Neural-network predictions (not first-principles results).

Calculations on tetragonal Pd<sub>18</sub>ScYLa<sub>2</sub>Ba<sub>2</sub> (space group P4/mmm) with ML-r2SCAN yield a cohesive energy of 4.60 eV/atom.